Surrogate-model predictions for possibly hypothetical materials (not calculations):

Crystal; Symmetry; Case; Method; Remark; Result
monoclinic Mg₆SiBCN; P2; -; ML-r2SCAN; -; E_form -0.22 eV per atom
orthorhombic CsTbZnSe₃; Cmcm; fluorine substituting for selenium (F(Se)), growth conditions giving the lowest defect formation energy; ML-r2SCAN+rVV10 with HSE06 band edges; further charges may be stable; formation energy for EF in the middle of the band gap 1.14 eV
TbMg(100) on LaAsTe(101); -; -; ML-r2SCAN+rVV10 with HSE06 band edges; "this method failed a lab check; 4f levels left out"; φBn -0.03 eV
interface of β-Al₁.₅In₀.₂₅Ga₀.₂₅O₃ with β-AlGa₀.₇₅In₀.₂₅O₃ on a (001) β-Al₁.₅In₀.₅O₃ substrate; -; -; an ML model of a dielectric-dependent hybrid + spin-orbit coupling; this method failed a lab check; CBO (β-AlIn₀.₂₅Ga₀.₇₅O₃ relative to β-Al₁.₅In₀.₂₅Ga₀.₂₅O₃) -0.33 eV